# Values estimated by a neural network for materials that may not exist

Compound; Functional; Remark; Static dielectric constant
amorphous (MgO)0.69(SiO2)0.31; ML-r2SCAN meta-GGA; a learned potential made the glass; 8.4
amorphous La67Si33 oxide; ML-r2SCAN meta-GGA; a learned potential made the glass; 18.3
amorphous (Al2O3)0.571(HfO2)0.319(B2O3)0.109; ML-r2SCAN meta-GGA; a learned potential made the glass; 9.9
amorphous Hf71Si23Ta6 oxide; ML-r2SCAN meta-GGA; a learned potential made the glass; 14.3
amorphous (Ta2O5)0.475(ZnO)0.361(Ga2O3)0.164; ML-r2SCAN meta-GGA; a learned potential made the glass; 15.9
amorphous Al83Lu17 oxide; ML-r2SCAN meta-GGA; a learned potential made the glass; 9.5
amorphous (Ta2O5)0.709(ZrO2)0.137(TiO2)0.085(SiO2)0.068; ML-r2SCAN meta-GGA; a learned potential made the glass; 18.6
amorphous Ge23Te28Se49; ML-r2SCAN meta-GGA; a learned potential made the glass; 12.5